Compound & Space group & Case & Method & Defect formation energy (no ionic relaxation) [eV] \\
\hline
Sr3CaRhO6 & R-3c & neutral Sr vacancy, Sr-rich & ML-r²SCAN & 7.6 \\
InUS$_{3}$ & No. 62 & neutral In vacancy defect (Vac$_{In}$), under indium-rich conditions & ML-r²SCAN & 1.76 \\
MgTePtS2 & C2 & neutral S vacancy, S-rich & ML-r2SCAN+rVV10 & 2.91 \\
Sr$_{3}$LaGe$_{2}$O$_{8}$ & No. 38 & neutral Sr vacancy defect (Vac$_{Sr}$), under strontium-rich conditions & ML-r²SCAN & 4.41 \\